ML estimates for possibly hypothetical materials:

ML-r2SCAN+rVV10 with HSE06 band edges run on Si3Ge (112) [diamond structure (110)] covered by lanthanum monotelluride (100) (remark: this method failed a lab check) finished: n-SBH = 0.60 eV
ML-r²SCAN run on pyrite-type OsSe2, (111) surface finished: vacuum work function = 5.39 eV
ML-r²SCAN run on Ge2Pd3Ti4Y9Zn9 (P-62m) finished: bulk elastic modulus = 84 GPa
ML-r2SCAN with HSE06's shift run on Si0.73B0.27O1.135N0.487 glass (remark: a learned potential made the glass; this method failed a lab check) finished: predicted Tauc-plot optical bandgap = 5.50 eV
ML-r²SCAN run on amorphous Hf83Ni17 (remark: a learned potential made the glass) finished: ρ = 13.42 g/cm3
ML-r2SCAN+rVV10 run on As9Sb10Te27Se54 glass (remark: a learned potential made the glass) finished: formation energy E_f = 0.00 eV per atom
ML-r2SCAN with HSE06 band edges run on ZnAl2S4 (zinc aluminum sulfide) (R32), Mg incorporated on the Al sublattice, at the allowed chemical potentials that minimize its formation energy (remark: further charges may be stable) finished: midgap formation energy = 0.24 eV
ML-r2SCAN+rVV10 run on 75WO3-25TiO2 glass (mol%) (remark: a learned potential made the glass) finished: Young's modulus E = 44.6 GPa